Crystal & Method & Remark & Result \\
\hline
amorphous Sr74As26 oxynitride with 30% N & ML-r²SCAN & a learned potential made the glass & predicted gap with tail states 2.12 eV \\
amorphous As72Sc24Al4 oxynitride with 20% N & ML-r²SCAN & a learned potential made the glass & predicted gap with tail states 2.83 eV \\
amorphous Ge19Si11Te48Se22 & ML-HSE06 & a learned potential made the glass & predicted gap without tail states 1.57 eV \\
a-Ge$_{11}$As$_{12}$Sb$_{24}$Se$_{53}$ & ML-r²SCAN+D3 & a learned potential made the glass & predicted gap without tail states 1.51 eV \\
a-Ge$_{14}$Sb$_{14}$Te$_{64}$S$_{8}$ & ML-HSE06 & a learned potential made the glass & predicted gap without tail states 1.30 eV \\
a-(SiO$_{2}$)$_{0.611}$(Al$_{2}$O$_{3}$)$_{0.292}$(La$_{2}$O$_{3}$)$_{0.097}$ & ML-HSE06 & a learned potential made the glass & predicted gap with tail states 5.60 eV \\
amorphous Ge24As11S65 & ML-HSE06 & a learned potential made the glass & predicted gap without tail states 3.03 eV \\
amorphous As31Si13Se32Te24 & ML-r²SCAN+D3 & a learned potential made the glass & predicted gap without tail states 1.48 eV \\
amorphous Sb18Si8Se74 & ML-r²SCAN+D3 & a learned potential made the glass & predicted gap without tail states 1.30 eV \\
a-(Al$_{2}$O$_{3}$)$_{0.256}$(SiO$_{2}$)$_{0.496}$(Ta$_{2}$O$_{5}$)$_{0.248}$ & ML-r²SCAN & a learned potential made the glass & predicted gap with tail states 3.75 eV \\
a-Al$_{11}$Si$_{3}$As$_{13}$Se$_{73}$ & ML-r²SCAN+D3 & a learned potential made the glass & predicted gap without tail states 1.60 eV \\
amorphous Ge26Ga4Se33Te37 & ML-r²SCAN+D3 & a learned potential made the glass & predicted gap without tail states 1.16 eV \\
a-Sb$_{16}$Te$_{81}$Se$_{3}$ & ML-HSE06 & a learned potential made the glass & predicted gap without tail states 1.08 eV \\
amorphous Si58Y42 oxynitride with 7% N & ML-r²SCAN & a learned potential made the glass & predicted gap with tail states 4.14 eV \\
a-La$_{0.66}$Sc$_{0.19}$Si$_{0.15}$O$_{0.959}$N$_{0.411}$ & ML-HSE06 & a learned potential made the glass & predicted gap with tail states 3.51 eV \\
a-Ge$_{26}$Se$_{28}$S$_{46}$ & ML-HSE06 & a learned potential made the glass & predicted gap without tail states 2.82 eV \\